A fitted model's guesses

ML-r2SCAN+rVV10 run on Fm-3m TiC(100) on Immm Rb2PtS2(011) (remark: this method failed a lab check) finished: work of interfacial separation = 0.49 J/m2
ML-r2SCAN+rVV10 run on cubic sodium fluoride (100) grown on orthorhombic SrSi6N8(010) (remark: this method failed a lab check) finished: work of interfacial separation = 0.90 J/m2
ML-r2SCAN+rVV10 run on orthorhombic yttrium monosilicide (010) grown on hexagonal tungsten carbide (10-11) (remark: this method failed a lab check) finished: work of interfacial separation = 2.95 J/m2
ML-r2SCAN+rVV10 run on cubic TiIr3(100) grown on hexagonal molybdenum ditelluride (0001) (remark: this method failed a lab check) finished: work of interfacial separation = 1.70 J/m2
ML-r2SCAN+rVV10 run on tetragonal CoPt(101) grown on cubic cadmium telluride (111)B, lattice match 2 (remark: this method failed a lab check) finished: work of interfacial separation = 1.61 J/m2
ML-r2SCAN+rVV10 run on vacancy-ordered double perovskite cesium zirconium chloride (110) grown on orthorhombic antimony trisulfide (100), lattice match 2 (remark: this method failed a lab check) finished: work of interfacial separation = 0.18 J/m2
ML-r2SCAN+rVV10 run on orthorhombic diniobium carbide (100) grown on monoclinic indium tantalate (110) (remark: this method failed a lab check) finished: work of interfacial separation = 2.94 J/m2
ML-r2SCAN+rVV10 run on α-CaF2(111) grown on hexagonal Zr5Si3(10-10), lattice match 2 (remark: this method failed a lab check) finished: work of interfacial separation = 1.13 J/m2
ML-r2SCAN+rVV10 run on monoclinic gallium oxide (100) grown on low-pressure magnesium boron nitride (10-10) (remark: this method failed a lab check) finished: work of interfacial separation = 1.19 J/m2
ML-r2SCAN+rVV10 run on Fm-3m Al(111) on I-42d CuGaS2(110) (remark: this method failed a lab check) finished: work of interfacial separation = 0.90 J/m2
ML-r2SCAN+rVV10 run on Fm-3m LaSb(100) on P-3m1 Ba5Nb4O15(0001) (remark: this method failed a lab check) finished: work of interfacial separation = 0.60 J/m2
ML-r2SCAN+rVV10 run on I4/mcm Cr5B3(001) on Cmc21 Bi2GeO5(110), fit 3 (remark: this method failed a lab check) finished: work of interfacial separation = 3.30 J/m2